Machine-learning estimates, not calculations

Calculations on the Na-on-Hf substitution immediately neighbouring the Te-on-O substitution in polar orthorhombic HfO2 with estimated HSE06 (remark: shallow levels aren't counted) yield a ε(+1/-1) − E_V of 2.28 eV.